ML-r²SCAN+rVV10 with HSE06 band edges predicts that Pd(001) on top of wurtzite-structured BeO(11−20) has a barrier height Φ<sub>Bn</sub> of 5.6 eV.
ML-r²SCAN+rVV10 with HSE06 band edges gives CuZn(110) on top of Zr-terminated orthorhombic perovskite-structured SrZrO<sub>3</sub>(010) a barrier height Φ<sub>Bn</sub> of 2.1 eV.
ML-r²SCAN+rVV10 with HSE06 band edges predicts that Cu(001) on top of fluorite-structured CaF<sub>2</sub>(111) has a barrier height Φ<sub>Bn</sub> of 3.7 eV.
ML-r²SCAN+rVV10 with HSE06 band edges predicts that Ag(111) on top of Ca-terminated orthorhombic perovskite-structured CaSnO<sub>3</sub>(010) has a barrier height Φ<sub>Bn</sub> of 1.1 eV.
ML-r²SCAN+rVV10 with HSE06 band edges gives Ni(111) on LiCl(001) (rock salt structure) a barrier height Φ<sub>Bn</sub> of 3.8 eV.
ML-r²SCAN+rVV10 with HSE06 band edges predicts that Co(0001) on top of orthorhombic perovskite-structured NaTaO<sub>3</sub>(001) has a barrier height Φ<sub>Bn</sub> of 0.3 eV.
ML-r²SCAN+rVV10 with HSE06 band edges predicts that Tl(0001) on top of rock salt-structured KCl(001) has a barrier height Φ<sub>Bn</sub> of 2.5 eV.
ML-r²SCAN+rVV10 with HSE06 band edges predicts that Ti(0001) on top of spinel-structured ZnGa<sub>2</sub>O<sub>4</sub>(001) has a barrier height Φ<sub>Bn</sub> of 0.3 eV.
ML-r²SCAN+rVV10 with HSE06 band edges gives Co(0001) on top of bismite-structured Bi<sub>2</sub>O<sub>3</sub>(010) a barrier height Φ<sub>Bn</sub> of 1.2 eV.
ML-r²SCAN+rVV10 with HSE06 band edges predicts that TiN(001) on top of orthorhombic perovskite-structured LaGaO<sub>3</sub>(120) has a barrier height Φ<sub>Bn</sub> of 1.4 eV.
ML-r²SCAN+rVV10 with HSE06 band edges predicts that RuAl(110) on top of SnO2-terminated cubic perovskite-structured BaSnO<sub>3</sub>(001) has a barrier height Φ<sub>Bn</sub> of -0.3 eV.
ML-r²SCAN+rVV10 with HSE06 band edges gives Ni(001) on top of scheelite-structured CaWO<sub>4</sub>(001) a barrier height Φ<sub>Bn</sub> of 1.4 eV.